Surrogate-model predictions

## zinc blende InP, Ca_In-W_In
surrogate hybrid DFT (HSE06) results
pair binding energy for Fermi level at the conduction band minimum (positive means attraction): 0.32 eV

## c-Si, Zn_Si-K_i
ML-predicted hybrid DFT (HSE06) results
pair binding energy for Zn_Si[1-] + K_i[1+] → (Zn_Si-K_i)[0] (positive means attraction): 0.79 eV

## anatase TiO2 [I41/amd], Ag_Ti-Sn_Ti
ML-hybrid DFT (HSE06) results
pair binding energy for Ag_Ti[0] + Sn_Ti[0] → (Ag_Ti-Sn_Ti)[0] (positive means attraction): 0.11 eV

## monoclinic HfO2 [P21/c], Be_Hf-Mg_Hf
ML-estimated hybrid DFT (HSE06) results
pair binding energy for Be_Hf[0] + Mg_Hf[2-] → (Be_Hf-Mg_Hf)[2-] (positive means attraction): 1.07 eV

## β-Si3N4 [P63/m], Be on Si's site next to In on Si's site
ML-estimated hybrid DFT (HSE06) results
pair binding energy for Fermi level at the valence band maximum (positive means attraction): 1.11 eV

## zinc blende BN, C_B-Re_B
surrogate hybrid DFT (HSE06) results
pair binding energy for C_B[1-] + Re_B[1-] → (C_B-Re_B)[2-] (positive means attraction): 1.59 eV

## 2H-WS2 [P63/mmc], P on S's site next to a vacancy of W
ML-estimated hybrid DFT (HSE06) results
pair binding energy for P_S[1-] + Vac_W[1-] → (P_S-Vac_W)[2-] (positive means attraction): 0.47 eV

## HfZrO4 [Pc], La_Hf-Sc_Hf, alloy in an ordered configuration
ML-estimated hybrid DFT (HSE06) results
pair binding energy for neutral defects (positive means attraction): 1.01 eV

## wurtzite AlN [P63mc], B_Al-Li_i
estimated hybrid DFT (HSE06) results
pair binding energy for neutral defects (positive means attraction): 0.68 eV

## wurtzite GaN [P63mc], O on N's site next to Y on Ga's site
estimated hybrid DFT (HSE06) results
pair binding energy for O_N[1+] + Y_Ga[0] → (O_N-Y_Ga)[1+] (positive means attraction): 0.45 eV

## zinc blende SiGe, Pt_Ge-H_i, alloy in an ordered configuration
estimated hybrid DFT (HSE06) results
pair binding energy for neutral defects (positive means attraction): 1.32 eV

## alpha-Al2O3 [R-3c], Cu_Al-I_O
ML-hybrid DFT (HSE06) results
pair binding energy for Fermi level in the middle of the gap (positive means attraction): 2 eV

## sphalerite (ZnS), Mn_i-O_i
ML-hybrid DFT (HSE06) results
pair binding energy for Mn_i[1+] + O_i[0] → (Mn_i-O_i)[1+] (positive means attraction): 1.12 eV

## cubic Y2O3 [Ia-3], Ge on Y's site next to Zn on Y's site
ML-predicted hybrid DFT (HSE06) results
pair binding energy for Fermi level at the conduction band minimum (positive means attraction): -0.91 eV

## 4H-SiC, Co_i-Cu_i
ML-estimated hybrid DFT (HSE06) results
pair binding energy for Fermi level in the middle of the gap (positive means attraction): -0.05 eV

## HfSiO4 [I41/amd], Se on O's site next to interstitial Ni
surrogate hybrid DFT (HSE06) results
pair binding energy for Se_O[0] + Ni_i[2-] → (Se_O-Ni_i)[2-] (positive means attraction): 1.03 eV

## CaF2 [Fm-3m], I_F-Vac_Ca
ML-hybrid DFT (HSE06) results
pair binding energy for I_F[2+] + Vac_Ca[0] → (I_F-Vac_Ca)[2+] (positive means attraction): 5.08 eV

## ZrSiO4 [I41/amd], Fe on Si's site next to Nb on Si's site
estimated hybrid DFT (HSE06) results
pair binding energy for Fermi level in the middle of the gap (positive means attraction): 0.47 eV

## quartz (SiO2) [P3221], Te_O-K_i
ML-predicted hybrid DFT (HSE06) results
pair binding energy for Te_O[0] + K_i[1+] → (Te_O-K_i)[1+] (positive means attraction): 0.36 eV

## tetragonal SrTiO3 [I4/mcm], Mo_Ti-Mn_i
ML-hybrid DFT (HSE06) results
pair binding energy for Mo_Ti[0] + Mn_i[0] → (Mo_Ti-Mn_i)[0] (positive means attraction): 0.2 eV

## zinc-blende CdTe [F-43m], interstitial Co next to interstitial Cu
ML-predicted hybrid DFT (HSE06) results
pair binding energy for Co_i[1+] + Cu_i[1+] → (Co_i-Cu_i)[2+] (positive means attraction): -0.17 eV

## hexagonal La2O3, C_i-Co_i
surrogate hybrid DFT (HSE06) results
pair binding energy for neutral defects (positive means attraction): 1.26 eV

## wurtzite ZnO [P63mc], I_O-Na_Zn
surrogate hybrid DFT (HSE06) results
pair binding energy for Fermi level at the valence band maximum (positive means attraction): 2.37 eV

## 2H-MoS2 [P63/mmc], Lu_Mo-C_i
estimated hybrid DFT (HSE06) results
pair binding energy for neutral defects (positive means attraction): 1.67 eV